* Co$_{5}$Mn (space group No. 12), Co–Mn antisite pair, charge: 0: ML-r2SCAN antisite pair formation energy (nearby sites) -0.08 eV
* amorphous Fe87B9P4: ML-r2SCAN (remark: a learned potential made the glass; the modulus is about 15% above a fully relaxed glass's) E 152 GPa
* largely disordered AlPd/amorphous Al$_{2}$O$_{3}$ interface: ML-r2SCAN (remark: a learned potential made the glass; this method failed a lab check) gate electrode EWF 4.13 eV
* C$_{15}$H$_{17}$N$_{3}$O$_{3}$S (space group No. 2): ML-r2SCAN average linear thermal expansivity at T = 300 K 22.1 ppm/°C
* Cd$_{2}$MgP$_{2}$ (space group No. 164): ML-r2SCAN high-frequency dielectric constant 11.6
* AlBe$_{3}$CuO$_{5}$ (space group No. 156): ML-r2SCAN hole effective mass 3.6 m_0
* NbPd$_{3}$Pt$_{6}$Ta$_{2}$ (space group No. 59): ML-r2SCAN heat of formation -0.68 eV/atom
* Si$_{0.125}$Ge$_{0.875}$/AlAs heterostructure on a (110) GaAs substrate: ML-HSE06 + SOC (remark: this method failed a lab check) valence band lineup (Si$_{0.125}$Ge$_{0.875}$ measured from AlAs) 1.19 eV
* In$_{0.75}$Ga$_{0.25}$P/InAs$_{0.0625}$P$_{0.9375}$ heterostructure on a (001) InP substrate: ML-HSE06 + SOC (remark: this method failed a lab check) valence band lineup (In$_{0.75}$Ga$_{0.25}$P measured from InAs$_{0.0625}$P$_{0.9375}$) 0.05 eV
* InAs$_{0.9375}$Sb$_{0.0625}$/MgSe$_{0.625}$Te$_{0.375}$ heterostructure on a (001) InAs substrate: ML-HSE06 + SOC (remark: this method failed a lab check) conduction band lineup (MgSe$_{0.625}$Te$_{0.375}$ measured from InAs$_{0.9375}$Sb$_{0.0625}$) 1.47 eV
* Cu2CdSnTe4 (space group I-42m), (001) surface, from the bulk band edges: ML-r2SCAN+rVV10 ionization energy 4.71 eV
* amorphous Si$_{0.57}$Al$_{0.43}$O$_{1.78}$: ML-HSE06 (remark: a learned potential made the glass) estimated E$_{g}$ (with band tails) 5.79 eV
* BiCd$_{2}$Na$_{3}$O$_{6}$ (space group No. 12): ML-r2SCAN electron band mass 0.34 m_0
* InPtRu$_{2}$Sc$_{4}$ (space group No. 166): ML-r2SCAN bulk modulus K 131 GPa
* Au$_{16}$Si$_{7}$SnTe$_{32}$Zn$_{8}$ (space group No. 1): ML-r2SCAN modulus of elasticity in shear 15.7 GPa
* amorphous lanthanum zinc oxynitride (La$_{0.51}$Zn$_{0.49}$O$_{1.163}$N$_{0.061}$): ML-r2SCAN (remark: a learned potential made the glass) static relative permittivity 21.1